Estimated by a model fitted to DFT

CaMg2N2(0001) with a BaS(100) overlayer
functional: ML-predicted r²SCAN+rVV10
work of separation (WoS): 0.57 J m⁻²

Cs2O(0001) with a NiSb(10-11) overlayer
functional: ML-predicted r²SCAN+rVV10
remark: this method failed a lab check: work of separation
work of separation (WoS): 0.52 J m⁻²

Mg(10-11) with a Hf2S(0001) overlayer
functional: ML-predicted r²SCAN+rVV10
work of separation (WoS): 2.5 J m⁻²

hexagonal MoS2(0001) with a Pt2Si(112) overlayer
functional: ML-predicted r²SCAN+rVV10
remark: this method failed a lab check: work of separation
work of separation (WoS): 0.69 J m⁻²

GdGaO3(100) with a BiGaO3(001) overlayer
functional: ML-predicted r²SCAN+rVV10
work of separation (WoS): 1.84 J m⁻²

Sn(100) deposited on YSi(111)
functional: ML-predicted r²SCAN+rVV10
remark: this method has passed no lab check, and failed one on pairs that react
interfacial cleavage energy: 1.46 J m⁻²

CuAu3(100) with a Co2Al9(001) overlayer
functional: ML-predicted r²SCAN+rVV10
work of separation (WoS): 3.69 J m⁻²

Ru7B3(10-10) with a NiSb2(010) overlayer
functional: ML-predicted r²SCAN+rVV10
work of separation (WoS): 2.54 J m⁻²